Surrogate-model predictions for known or invented materials

Task: estimate the ML-r2SCAN shifted to the HSE06 gap result for V6Ge3Pd3Pt3O28 (space group P42nm).
Answer: ideal solar cell efficiency for a 0.5 μm thick absorber with direct absorption only 24.4 %

Q: What does ML-DFT-r2SCAN give for monoclinic Ga6PdMg (space group C2/m)?
A: The interband contribution to ε_2 at 3 eV is 12.1.

Q: What does ML-DFT-r2SCAN give for monoclinic Pd2Au8Si (space group C2/m)?
A: The elastic tensor component C12 is 140 GPa.

Task: estimate the ML-DFT-r2SCAN result for orthorhombic CuNaSe2 (space group Pnnm).
Answer: estimated slope of E_g versus the natural logarithm of volume 0.98 eV

Task: estimate the ML-DFT-r2SCAN result for trigonal Ga3Ba3SbSi2O14 (space group P321).
Answer: dE_g/dP 58 meV/GPa

Q: What does ML-r2SCAN shifted to the HSE06 gap give for K3AlS3 (space group C2/m)?
A: The optical absorption edge at 1 μm⁻¹ (direct transitions only) is 4.48 eV.

Task: estimate the ML-r2SCAN+U result for tetragonal V6CaSiO12 (space group I4_1/acd).
Answer: saturation magnetisation μ_0M_s 0.010 T

Task: estimate the ML-r2SCAN+rVV10 shifted to the HSE06 gap result for monoclinic C4F8BrN (space group P2_1/c).
Answer: refractive index n (λ = 589 nm) 1.55

Task: estimate the ML-DFT-r2SCAN result for monoclinic Y3AsN (space group Pm).
Answer: quasi-static Q_LSPR (−ε_1/ε_2) at 633 nm 0.00

Q: What does ML-r2SCAN shifted to the HSE06 gap give for rhombohedral PbSrF6 (space group R-3m)?
A: The real part of the refractive index at 589 nm with the electric field perpendicular to c is 1.60.

Task: estimate the ML-r2SCAN+rVV10 result for tetragonal Ti3Se2 (space group I4/mmm).
Answer: wavelength of the reflectance dip 483 nm

Task: estimate the ML-r2SCAN+U result for monoclinic PbCuAg2O4 (space group P2/m).
Answer: maximum phonon gap 21 cm⁻¹

Q: What does ML-DFT-r2SCAN give for tetragonal Al4Nb2Y (space group I4/mmm)?
A: The reflectance at a wavelength of 633 nm is 49.2 %.

Q: What does ML-DFT-r2SCAN give for tetragonal Zn2GaFe5Pt2 (space group P4/mbm)?
A: The magnetization M is 1.445 μB per atom.

Q: What does ML-DFT-r2SCAN give for orthorhombic RhAc2Sc (space group Cmcm)?
A: The lowest plasmon energy ħω_pl is 10.8 eV.

Q: What does ML-DFT-r2SCAN give for trigonal Cu3MgAg2 (space group P-3m1)?
A: The reflectance at a wavelength of 650 nm is 92.0 %.